Values estimated by a neural network for possibly hypothetical materials (not calculations)

ML-r²SCAN+rVV10 run on amorphous C36B24N26Si14 at 2.765 g/cm³ (remark: a learned potential made the glass) finished: formation energy = -0.2 eV atom⁻¹
ML-r²SCAN+rVV10 run on melt-quenched amorphous 67.1SiO2-26.6La2O3-6.3MgO (mol%) (remark: a learned potential made the glass) finished: formation energy = -3.4 eV atom⁻¹
ML-r²SCAN+rVV10 run on amorphous Ge33Te37Se30 (remark: a learned potential made the glass) finished: formation energy = -0.1 eV atom⁻¹
ML-r²SCAN+rVV10 run on melt-quenched amorphous 36La2O3-36Nb2O5-28Ta2O5 (mol%) (remark: a learned potential made the glass) finished: formation energy = -3.3 eV atom⁻¹
ML-r²SCAN+rVV10 run on melt-quenched amorphous 52.1Al2O3-34.7SiO2-13.2B2O3 (mol%) (remark: a learned potential made the glass) finished: formation energy = -3.0 eV atom⁻¹
ML-DFT-r2SCAN run on a-Ni50Fe43Cu7 (remark: a learned potential made the glass) finished: formation energy = 0.1 eV atom⁻¹
ML-r²SCAN+rVV10 run on amorphous Ba58Co42 oxide (remark: a learned potential made the glass) finished: formation energy = -2.4 eV atom⁻¹
ML-r²SCAN+rVV10 run on melt-quenched amorphous 40.7ZrO2-19.8Nb2O5-39.5TiO2 (mol%) (remark: a learned potential made the glass) finished: formation energy = -3.3 eV atom⁻¹
ML-r²SCAN+rVV10 run on melt-quenched amorphous Te29Ca20Se51 (remark: a learned potential made the glass) finished: formation energy = -0.5 eV atom⁻¹
ML-r²SCAN+rVV10 run on melt-quenched amorphous 69.3HfO2-20.3La2O3-10.5Al2O3 (mol%) (remark: a learned potential made the glass) finished: formation energy = -3.7 eV atom⁻¹
ML-r²SCAN+rVV10 run on melt-quenched amorphous 67.8HfO2-10.9Al2O3-17.2SiO2-4La2O3 (mol%) (remark: a learned potential made the glass) finished: formation energy = -3.5 eV atom⁻¹
ML-r²SCAN+rVV10 run on melt-quenched amorphous 60TiO2-40TeO2 (mol%) (remark: a learned potential made the glass) finished: formation energy = -2.4 eV atom⁻¹
ML-DFT-r2SCAN run on a-Fe76Hf13Co6Si5 (remark: a learned potential made the glass) finished: formation energy = 0.0 eV atom⁻¹
ML-r²SCAN+rVV10 run on melt-quenched amorphous 55.6HfO2-33.3ZrO2-11.1Ta2O5 (mol%) (remark: a learned potential made the glass) finished: formation energy = -3.6 eV atom⁻¹
ML-r²SCAN+rVV10 run on melt-quenched amorphous Ge24Se31Te45 (remark: a learned potential made the glass) finished: formation energy = 0.0 eV atom⁻¹
ML-r²SCAN+rVV10 run on melt-quenched amorphous Si0.55Al0.45O0.454N0.881 (remark: a learned potential made the glass) finished: formation energy = -1.8 eV atom⁻¹